{"formula": "AlGa3Sm4Sr4O16", "sg": "Cm, no. 8", "xc": "ML-r2SCAN, over all directions", "average electron effective mass [m_e]": 0.58}
{"formula": "Ag8GaAl7S16", "sg": "P1", "xc": "ML-r2SCAN+rVV10", "average electron effective mass [m_e]": 0.252}
{"formula": "Fe2HBrCl6", "sg": "Imma, no. 74", "xc": "ML-r2SCAN+U+rVV10", "average electron effective mass [m_e]": 17.1}
{"formula": "In4Na2S7", "sg": "P-1, no. 2", "xc": "ML-r2SCAN", "average electron effective mass [m_e]": 0.265}
{"formula": "Cu2HgSiS4", "sg": "Pmn21", "xc": "ML-r2SCAN+rVV10", "average electron effective mass [m_e]": 0.204}
{"formula": "PrSm3Se3O4", "sg": "Fmm2", "xc": "ML-r2SCAN", "average electron effective mass [m_e]": 0.30}
{"formula": "VOF3", "sg": "Pca21, no. 29", "xc": "ML-r2SCAN+rVV10", "average electron effective mass [m_e]": 11.8}
{"formula": "La3Sr2C3N6F7", "sg": "C2, no. 5", "xc": "ML-r2SCAN", "average electron effective mass [m_e]": 7.3}
{"formula": "CdBiKBr6", "sg": "P312, no. 149", "xc": "ML-r2SCAN+rVV10", "average electron effective mass [m_e]": 1.07}
{"formula": "BeSi2O5", "sg": "Ccc2, no. 37", "xc": "ML-HSE06 with spin-orbit coupling where it matters, over all directions", "average electron effective mass [m_e]": 0.54}
{"formula": "Ca2Cs3I7", "sg": "I4/mmm, no. 139", "xc": "ML-r2SCAN", "average electron effective mass [m_e]": 0.55}
{"formula": "MnRbO4", "sg": "Pnma, no. 62", "xc": "ML-r2SCAN", "average electron effective mass [m_e]": 7.8}
{"formula": "Co2MgO4", "sg": "P1, no. 1", "xc": "ML-r2SCAN+U", "average electron effective mass [m_e]": 1.90}
{"formula": "Sr3CaZr2O8", "sg": "P-3m1", "xc": "ML-r2SCAN", "average electron effective mass [m_e]": 0.52}
{"formula": "ZnNaSbS3", "sg": "C2/c, no. 15", "xc": "ML-r2SCAN", "average electron effective mass [m_e]": 0.52}
{"formula": "SrK2P2O7", "sg": "C2/c, no. 15", "xc": "ML-r2SCAN", "average electron effective mass [m_e]": 0.52}
{"formula": "Rb4Au2BiP", "sg": "Amm2", "xc": "ML-r2SCAN+rVV10", "average electron effective mass [m_e]": 0.36}
{"formula": "AlF3", "sg": "C2/c, no. 15", "xc": "ML-r2SCAN+U", "average electron effective mass [m_e]": 0.58}
{"formula": "Cd3TeI4", "sg": "P2/c, no. 13", "xc": "ML-r2SCAN+rVV10", "average electron effective mass [m_e]": 0.30}
{"formula": "CaSb3O13Nb3", "sg": "P21/m, no. 11", "xc": "ML-r2SCAN", "average electron effective mass [m_e]": 1.69}
{"formula": "YLa3S6", "sg": "P-1, no. 2", "xc": "ML-r2SCAN", "average electron effective mass [m_e]": 1.08}
{"formula": "Na2Zn2(B2O4)3·2H2O", "sg": "P21/c, no. 14", "xc": "ML-r2SCAN+rVV10", "average electron effective mass [m_e]": 0.58}
{"formula": "TlAuSe", "sg": "C222", "xc": "ML-r2SCAN+rVV10", "average electron effective mass [m_e]": 0.31}
{"formula": "Be2CaLi12P6", "sg": "Pmc21, no. 26", "xc": "ML-r2SCAN", "average electron effective mass [m_e]": 0.55}
{"formula": "NiOHF", "sg": "R3m, no. 160", "xc": "ML-r2SCAN+U+rVV10", "average electron effective mass [m_e]": 0.86}
{"formula": "Sr2MgCs3F9", "sg": "P-3m1, no. 164", "xc": "ML-r2SCAN", "average electron effective mass [m_e]": 0.47}
{"formula": "Bi16AcGd15O48", "sg": "R3, no. 146", "xc": "ML-r2SCAN", "average electron effective mass [m_e]": 1.11}
{"formula": "KRbS", "sg": "F-43m, no. 216", "xc": "ML-r2SCAN+rVV10", "average electron effective mass [m_e]": 0.36}
{"formula": "InOBr", "sg": "P4/nmm, no. 129", "xc": "ML-r2SCAN+rVV10", "average electron effective mass [m_e]": 0.268}
{"formula": "C15H13ClN2O", "sg": "P21", "xc": "ML-r2SCAN+rVV10", "average electron effective mass [m_e]": 6.4}
{"formula": "Cd12Be9Cs4Po3Te20", "sg": "P-1, no. 2", "xc": "ML-r2SCAN+rVV10", "average electron effective mass [m_e]": 0.37}
{"formula": "KVH2Cl8", "sg": "P-1", "xc": "ML-r2SCAN+rVV10", "average electron effective mass [m_e]": 5.1}